We used a machine-learned model to estimate what the named method would give for every value below; these are not calculations or measurements. Some random noise has been added.

For Sb(0001) bonded to Si-terminated W₅Si₃(110) with N at a dose of 1.1e15 cm^-2 in between (remark: not checked against measurements), ML-predicted r²SCAN gives the film-substrate work of separation (including relaxation, with the impurity remaining on the surface where it is more stable) as about 0.4 J m-2.
For the Ni_i defect at the interface of Nb₃Ge on Si(111) (remark: an idealized interface), the ML-predicted r²SCAN segregation energy per dopant atom is about -1.82 eV.
For Sn(100) deposited over S at a dose of 5.3e14 cm^-2 on PtSi(111) (remark: this method has passed no lab check, and failed one on pairs that react), the ML-predicted r²SCAN+rVV10 work of separation after relaxation is 1.3 J m-2.
According to ML-predicted r²SCAN, the work of separation for the interface between NiAl(110) and Ti-terminated TiB₂(0001) containing an amount of C equivalent to 0.44 ML (remark: not checked against measurements) equals 3.9 J m-2.
As for the Pd_i–Vac_O center in rutile (titanium(IV) oxide), the complex binding energy (isolated defects minus complex) for neutral pair from neutral constituents with ML-predicted HSE06 comes out at 1.8 eV.
The ML-predicted r²SCAN result for the dopant segregation energy (best interface site relative to the semiconductor interior, negative if the interface is preferred) of a substitutional Be atom in the interfacial region of Lu₅Si₃ (relaxed from COD 7222809)/Si(100) (remark: an idealized interface) is -2.06 eV.
The predicted Eb (positive = bound) for neutral pair from neutral constituents for a vacancy of As next to Y on B's site in cubic BAs (F-43m), using ML-predicted HSE06, is 4.5 eV.
